Machine-learning estimates for possibly hypothetical materials (not first-principles results)

With ML-r²SCAN, we obtain for TaPt2Y3 in Cmmm a localized surface plasmon resonance quality factor −ε1/ε2 at 633 nm of 0.27.
Calculations on Rh4FeNb6Mg3 in Cmmm with ML-r²SCAN yield a localized surface plasmon resonance quality factor −ε1/ε2 at 633 nm of 0.10.
With ML-r²SCAN, we obtain for Ga8RuTi2 in P4/mmm a localized surface plasmon resonance quality factor −ε1/ε2 at 633 nm of 0.05.
Calculations on Zr5BeN6 in C2/m with ML-r²SCAN yield a localized surface plasmon resonance quality factor −ε1/ε2 at 633 nm of 2.66.
Calculations on InY in Cmcm with ML-r²SCAN yield a localized surface plasmon resonance quality factor −ε1/ε2 at 633 nm of 0.08.
Calculations on SnGa3Y2 in Fmmm with ML-r²SCAN yield a localized surface plasmon resonance quality factor −ε1/ε2 at 633 nm of 0.07.
Calculations on Rh12Sn10In3Zr5 in P4/mmm with ML-r²SCAN yield a localized surface plasmon resonance quality factor −ε1/ε2 at 633 nm of 0.00.
With ML-r²SCAN, we obtain for Ga18Al17NpY3 in Amm2 a localized surface plasmon resonance quality factor −ε1/ε2 at 633 nm of 0.71.